The ML-estimated electrical resistivity shown by DySb2Os3 is 33.6 microhm-centimetres. The ML-estimated electrical resistivity shown by ScCdGe is 81 microhm-centimetres. The ML-estimated electrical resistivity shown by Hg3N is 160 microhm-centimetres.